Estimates only: a machine-learned model predicted what each named method would give, and no value below is a calculation or measurement. Some random noise has been added.

The pair binding energy (energy of the isolated neutral defects minus that of the neutral pair) that estimated HSE06 assigns to bulk 2H-WS2 containing N at a site normally held by S and a single Ga atom replacing W as nearest neighbours is about 0.73 eV.
For substitutional Ti on the Ge site and an extra Zn atom between lattice sites on neighbouring sites in germanium, the neutral-state binding energy at the estimated HSE06 level of theory is 1.5 eV.
In this work, the segregation energy (dopant energy at the best interface site minus that inside the semiconductor) for the CuSe2/Ge(111) heterointerface hosting Be substituting for Ge (remark: an idealized interface) at the estimated r2SCAN level is about -0.7 eV.
According to estimated HSE06, the neutral-state binding energy for Cu at an interstitial site next to Au on the Si sublattice in SiGe, ordered as zinc blende (the real alloy is random) equals about 1.8 eV.
Estimated HSE06 puts the binding energy (separated minus paired, all defects neutral) for Nb at an interstitial site next to substitutional Bi on the Ge site in rutile GeO2 at about 0.4 eV.
Turning to the Pt_i defect at the Ge(111) face beneath a layer of La5Si3 (remark: an idealized interface), the estimated r2SCAN interface segregation energy (referenced to the dopant inside the semiconductor, negative if the best interface site attracts it) amounts to -3.4 eV.
If you need the interstitial detachment energy (cost of moving the added interstitial far from the cluster, all species neutral) for the complex formed when the Hf interstitial joins the vacancy-centred Mg4V cluster in silicon, estimated HSE06 gives 2.53 eV.
The defect-pair binding energy obtained with estimated HSE06 for the defect formed when the V_W defect captures the Al adatom in monolayer WSe2 (remark: all defects neutral) is about 4.2 eV.
Based on estimated HSE06, the neutral-state binding energy for the 1NN complex of substitutional P on the S site with F substituting for S in monolayer WS2 is estimated at 1.6 eV.
If you need the bulk-to-interface segregation energy for one N atom in an interstitial position sitting between the La film and the Ge(110) surface (remark: an idealized interface), estimated r2SCAN gives about -2.8 eV.
The estimated r2SCAN result for the work of separation (relaxed separated slabs minus the joined interface, per unit area, with the impurity on its preferred side) of the Rh(001)/B-ended NbB2(0001) (aluminium diboride structure) stack with S at 8.6 atoms per nm² between the layers (remark: not checked against measurements) is 0.13 J/m2.
For a defect pair in BAs (F-43m) with the B monovacancy next to one Hf atom in place of a host B atom, the defect-pair binding energy (all species neutral, positive for attraction) expected from estimated HSE06 is about 3.3 eV.
If estimated r2SCAN is used for substitutional Ge on the Si site at the junction of Zr2Si and Si(111) (remark: an idealized interface), the resulting bulk-to-interface transfer energy (dopant energy at the best interface site minus that in the semiconductor) is -0.07 eV.
Question: For the In(101)/TiSi(001) (FeB structure) stack with 5.9e14 Cl atoms per square centimetre between the layers (remark: not checked against measurements), what is the impurity-modified work of separation in estimated r2SCAN? Answer: 0.3 J/m².
